These notes report only estimates from a machine-learned model of what the named methods would give, not calculations or measurements. Some random noise has been added.

With surrogate r2SCAN, the segregation energy (minimum dopant energy over interface sites minus its energy within the semiconductor) for interstitial Cr located at the Ge(001)/Rh boundary (remark: an idealized interface) is about -2.9 eV.
For the Rh(001)/B-ended NbB2(0001) (aluminium diboride structure) interface after the addition of a sheet density of 6.0e14 H atoms per cm² (remark: this method has passed no lab check, and failed one on pairs that react), surrogate r2SCAN+rVV10 gives the work of separation (relaxed, with the impurity staying on whichever surface gives the lower energy) as about 4.5 J/m2.
We consider Pd at a site normally held by Ge adjacent to a single Zr interstitial in SiGe, for which the surrogate HSE06 complex binding energy (sum of the two neutral formation energies minus that of the neutral pair) is 2.12 eV.
System: an adsorbed Ru atom in the first coordination shell of Sc substituting for Te in monolayer MoTe2; functional: surrogate HSE06; neutral-pair binding energy: 1.79 eV.
Modelling an interstitial Pt atom held at a single Sb2V defect in silicon with surrogate HSE06, one finds that the trapping energy (energy released when the neutral cluster binds one more neutral interstitial) is about 3.5 eV.
Modelling Pt at an interstitial site and the Au_i defect on neighbouring sites in Si with surrogate HSE06, one finds that the pair binding strength (energy by which the neutral pair lies below its separate neutral constituents) is 1.7 eV.
When an extra Li atom between lattice sites placed at the NiB-on-Si(110) interface (remark: an idealized interface) is treated with surrogate r2SCAN, the segregation energy (final minus initial energy as the dopant leaves the semiconductor interior for the best interface site) is -1.0 eV.
